Surrogate-model predictions

formula & space group & system & functional & stabilization energy of the pair in K_Hf(+1) + Li_i(+1) → K_Hf–Li_i(+2) [eV] \\
\hline
monoclinic HfO2 & P21/c & interstitial Li next to K at a site normally held by Hf & ML-estimated HSE06 & 0.14 \\